Machine-learning estimates, not calculations

| formula | space group | case | functional | binding energy (positive if they attract) (Lu_Hf(-1) + Sr_Hf(0) → Lu_Hf–Sr_Hf(-1)) [eV] |
|---|---|---|---|---|
| HfO2 | Pca21 | complex of Lu replacing a Hf atom and Sr substituting for Hf | ML-HSE06 | 0.22 |